# Approximate values from a learned model for materials that may not exist

YGaO$_3$ (Pnma) | ML-r2SCAN meta-GGA | mean linear thermal expansion at 300 K 7.9 ppm/K
ordered Rb$_{0.25}$K$_{0.5}$Na$_{2.25}$Bi (P4/mmm) | ML-r2SCAN+rVV10, quasi-harmonic to first order | mean linear thermal expansion at 300 K by r2SCAN 39.5 10⁻⁶/K
NO$_2$ (P6$_3$/mmc) | ML-r2SCAN meta-GGA | mean linear thermal expansion at 300 K 31.0 ppm/K
Y$_4$TiAlIr$_6$ (P1) | ML-r2SCAN, quasi-harmonic to first order | mean linear thermal expansion at 300 K by r2SCAN 8.3 10⁻⁶/K